Properties predicted by machine learning for possibly hypothetical materials:

With ML-DFT (r2SCAN), we obtain for SmAcBe2O5 in Cc a Young's modulus of elasticity of 213 GPa.
Calculations on LaAl3Fe6Sn12Ir4 in Im-3 with ML-DFT (r2SCAN) yield a Young's modulus of elasticity of 148 GPa.
Calculations on VAg8Ge7Sn8P24 in Cm with ML-DFT (r2SCAN) yield a Young's modulus of elasticity of 88 GPa.
With ML-r²SCAN+rVV10, we obtain for Be3ReO3C2H in Pm a Young's modulus of elasticity of 320 GPa.